Approximate values from a learned model for real and hypothetical materials

Calculations on Al0.25Ga0.75As0.3125P0.6875/Si0.53125Ge0.46875 on In0.125Al0.875P(110) with ML-HSE06+SOC (remark: this method failed a lab check) yield a VBO (Al0.25Ga0.75As0.3125P0.6875 relative to Si0.53125Ge0.46875) of -0.66 eV. Calculations on the interface of In0.125Ga0.875As0.6875P0.3125 with In0.0625Ga0.9375As0.9375P0.0625 on a (001) In0.25Al0.75As substrate with ML-HSE06+SOC (remark: this method failed a lab check) yield a VBO (In0.125Ga0.875As0.6875P0.3125 relative to In0.0625Ga0.9375As0.9375P0.0625) of -0.07 eV. Calculations on In0.375Ga0.625As/In0.5Al0.5P on InP(001) with ML-HSE06+SOC (remark: this method failed a lab check) yield a VBO (In0.375Ga0.625As relative to In0.5Al0.5P) of 0.58 eV. Calculations on the interface of GaAsP (P content 87.5%) with InGaP (In content 56.25%) on a (001) GaAs substrate with ML-HSE06+SOC (remark: this method failed a lab check) yield a VBO (GaAs0.125P0.875 relative to In0.5625Ga0.4375P) of 0.20 eV. Calculations on the interface of InGaAs (In content 93.75%) with In0.375Ga0.625As0.25Sb0.75 on a (001) Al0.5625Ga0.4375Sb substrate with ML-HSE06+SOC (remark: this method failed a lab check) yield a VBO (In0.9375Ga0.0625As relative to In0.375Ga0.625As0.25Sb0.75) of -0.45 eV. Calculations on the interface of In0.1875Al0.375Ga0.4375P with Al0.375Ga0.625As0.875Sb0.125 on a (001) GaSb substrate with ML-HSE06+SOC (remark: this method failed a lab check) yield a VBO (In0.1875Al0.375Ga0.4375P relative to Al0.375Ga0.625As0.875Sb0.125) of -0.33 eV. With ML-HSE06+SOC, we obtain for Al0.5Ga0.5As0.125Sb0.875/In0.3125Ga0.6875Sb on GaSb(001) (remark: this method failed a lab check) a VBO (Al0.5Ga0.5As0.125Sb0.875 relative to In0.3125Ga0.6875Sb) of -0.38 eV. With ML-HSE06+SOC, we obtain for the interface of InAlAs (In content 50%) with In0.4375Al0.1875Ga0.375As on a (001) InP substrate (remark: this method failed a lab check) a VBO (In0.5Al0.5As relative to In0.4375Al0.1875Ga0.375As) of -0.19 eV.